Estimates, from a fitted model

For each compound: ML-estimated volume per atom V₀ [Å³ per atom]; ML-estimated Young's modulus [GPa]
MnBa2SeO6: 14.17 117
EuGe2Re2: 19.00 156
Ba6O16Ti5: 13.50 159
SnIn2Se4: 26.3 47.3
La0.94DyBi0.06O3: 15.34 172
Zn0.5Sr0.5Ti0.7Zr0.3O3 (No. 221): 11.56 210
V2GdRbTl2O8: 17.44 54
V2K2GeSe4: 25.0 41.4
AuK6Al7Cl3O2: 24.9 45.1
SrMgSO6H2: 10.56 90
Ho3Mg0.5SiSe0.14S6.86: 20.6 89
CoSb2Pb5O11: 14.59 90
AgHCl2: 20.0 13.4
V2PdSm2S2O14: 13.45 81
VHO2F: 10.46 78
Cd4Ga2S: 22.1 57